Machine-learning estimates, not calculations

formula & symmetry & system & theory & result \\
\hline
wurtzite GaN & - & complex of C in place of one Ga atom and W in place of one Ga atom & estimated HSE06 & binding energy of the pair in charge state +2 0.47 eV \\
rutile TiO2 & - & Sn substituting for Ti beside S replacing an O atom & estimated HSE06 & binding energy (positive if they attract) (S_O(+6) + Sn_Ti(0) → S_O–Sn_Ti(+6)) -0.03 eV \\
4H-SiC & P63mc & N substituting for C and an interstitial Co atom side by side & ML-HSE06 & neutral-state association energy 1.07 eV \\
bulk hexagonal BN & - & P on N's site next to Ti on B's site & ML-estimated HSE06 & neutral-state association energy 0.5 eV \\
α-quartz SiO2 & - & complex of the N interstitial and an interstitial Cr atom at nearest-neighbour separation & ML-predicted HSE06 & energy released by the reaction Cr_i(0) + N_i(-1) → Cr_i–N_i(-1) 0.98 eV \\
cadmium(II) telluride & - & Te-on-Cd antisite defect adjacent to a vanadium interstitial defect & surrogate DFT-HSE06 & binding energy (positive if they attract) (between neutral defects) 0.48 eV \\
Hf0.5Zr0.5O2 in hafnia's polar orthorhombic form, with Hf and Zr in alternate (001) planes & - & V_O-Fe_i complex & surrogate HSE06 & binding energy with the Fermi level at the host's own trapped hole's level -1.06 eV \\
HfO2 & Pca21 & Lu on Hf's site next to interstitial Li & surrogate HSE06 & energy gain upon Lu_Hf(-1) + Li_i(+1) → Lu_Hf–Li_i(0) 0.28 eV \\
zinc-blende SiGe & F-43m & P on Si's site next to Pt on Si's site, an ordered alloy & surrogate HSE06 & energy gain upon P_Si(+1) + Pt_Si(-2) → P_Si–Pt_Si(-1) 0.59 eV \\
α-Al2O3 & - & complex of Ca substituting for Al and substitutional Sn on the Al sublattice & surrogate HSE06 & fixed-charge binding energy for Ca_Al(0) + Sn_Al(+1) → Ca_Al–Sn_Al(+1) 0.29 eV \\
InGaZnO4 & P2/m & S on the O sublattice and substitutional La on the In site on neighbouring sites, an ordered alloy & ML-predicted HSE06 & stabilization energy of the pair in La_In(+1) + S_O(+4) → La_In–S_O(+5) 0.18 eV \\
c-In2O3 & - & substitutional W on the In site as a nearest neighbour of a single Mo atom replacing In & estimated HSE06 & charge-conserving binding energy for Mo_In(+3) + W_In(+3) → Mo_In–W_In(+6) -2.61 eV \\
monoclinic ZrO2 & P21/c & one Mg atom in place of a host Zr atom paired with Ag on the Zr sublattice at nearest-neighbour distance & estimated HSE06 & equilibrium binding energy at the conduction band's bottom -0.83 eV \\
hexagonal La2O3 & - & Mg_La-S_O complex & ML-estimated HSE06 & binding energy (positive if they attract) (Mg_La(+1) + S_O(+6) → Mg_La–S_O(+7)) 2.48 eV \\
bulk 2H-WS2 & - & Ca on W's site next to interstitial Cl & ML-HSE06 & complex binding energy with E_F at the valence band's top 1.28 eV \\
wurtzite AlN & P63mc & nearest-neighbour configuration of an extra H atom between lattice sites and one Cl atom in place of a host N atom & ML-HSE06 & energy released by the reaction Cl_N(0) + H_i(-1) → Cl_N–H_i(-1) 0.52 eV \\
zinc-blende AlAs & - & complex of Zr at an Al site and a N atom at an interstitial site & estimated HSE06 & binding energy for all-neutral constituents 1.95 eV \\
zinc-blende ZnSe & F-43m & Hf at a Zn site next to a missing Se atom & estimated HSE06 & energy lowering upon pairing, Hf_Zn(+2) + v_Se(0) → Hf_Zn–v_Se(+2) 0.57 eV \\
rhombohedral LaAlO3 & R-3c & nearest-neighbour pair of the Be_Al substitutional defect and the N_O substitutional defect & estimated HSE06 & complex binding energy with E_F at the conduction band's bottom -0.26 eV \\
zinc-blende InP & - & La replacing an In atom paired with a F_i interstitial & estimated HSE06 & binding energy (attraction positive) for La_In(0) + F_i(+1) → La_In–F_i(+1) 0.35 eV \\
bixbyite Sc2O3 & - & Nb on Sc's site next to P on Sc's site & surrogate HSE06 & defect-pair binding energy for Nb_Sc(0) + P_Sc(-2) → Nb_Sc–P_Sc(-2) 1.08 eV \\
silicon & - & Cl_i defect adjacent to Ag at a site normally held by Si & surrogate HSE06 & pair binding energy at total charge +1 0.87 eV \\
β-Si3N4 & - & Br on N's site next to a vacancy of N & estimated HSE06 & binding energy when E_F lies at the valence band's top -1.67 eV \\
quartz-type GeO2 & - & Br substituting for O paired with Ga replacing a Ge atom & ML-estimated HSE06 & equilibrium binding energy at mid-gap 1.47 eV \\